Machine-learning estimates, not calculations

Formula, Space group, Case, Functional, Remark, Result
monoclinic HfO2, -, 0 state of Se_int, surrogate r2SCAN, -, migration barrier 2.18 eV
wurtzite AlN, -, nearest-neighbor pair of a C_i interstitial and K substituting for Al, ML-HSE06, -, neutral binding energy 3.94 eV
α-quartz SiO2, -, B in place of one Si atom next to Fe in place of one Si atom, surrogate HSE06, -, neutral-state association energy 1.06 eV
zinc-blende GaP, -, nearest-neighbour configuration of interstitial H and one Sc atom in place of a host Ga atom, ML-HSE06, shallow levels aren't counted, transition level above valence band (+1/-1) 1.27 eV
InGaZnO4, P2/m, "complex of a P atom occupying a Zn site and a Ga vacancy, an ordered alloy", ML-HSE06, shallow levels aren't counted, transition level above valence band (+3/+2) 0.44 eV
4H-SiC, -, complex of a Sc_Si substitution and interstitial N, ML-estimated HSE06, shallow levels aren't counted, +1/0 ionization level above the VBM 0.62 eV
monoclinic ZrO2, -, complex of a W_Zr substitution and Zn at a Zr site, ML-HSE06, shallow levels aren't counted, transition level below conduction band (+2/+1) 4.42 eV
anatase (TiO2), -, C on O's site next to F on O's site, estimated HSE06, -, "complex binding energy, C_O(-2) + F_O(+1) → C_O–F_O(-1) 0.28 eV"
hexagonal La2O3, -, Hf_La-Na_i complex, estimated HSE06, shallow levels aren't counted, 0/-1 level relative to the VBM 5.16 eV
ceria (CeO2), -, O monovacancy next to interstitial Fe, estimated HSE06, -, fixed-charge binding energy (q = +4) 0.05 eV
sapphire (Al2O3), -, F_O-Mn_i complex, ML-predicted HSE06, shallow levels aren't counted, charge transition level (+4/+3) below the conduction band minimum 6.8 eV
bulk hexagonal BN, -, one Be atom in place of a host B atom and Fe on the B sublattice on neighbouring sites, estimated HSE06, -, "energy lowering upon pairing, Be_B(-1) + Fe_B(-1) → Be_B–Fe_B(-2) -0.76 eV"
bulk 2H-MoS2, -, nearest-neighbor pair of Na in place of one Mo atom and substitutional C on the Mo sublattice, surrogate HSE06, -, binding energy (positive if they attract) (Fermi level at the conduction band's bottom) -0.04 eV
bixbyite Sc2O3, Ia-3, "interstitial vanadium diffusion, triply positive", ML-estimated HSE, -, migration barrier 2.04 eV
zinc-blende GaSb, F-43m, Ca_Ga substitution paired with Si in place of one Ga atom, ML-estimated HSE06, -, binding energy for E_F pinned at mid-gap 0.32 eV
silicon, -, interstitial Se atom in charge state -2, surrogate r2SCAN, -, activation energy for migration 1.03 eV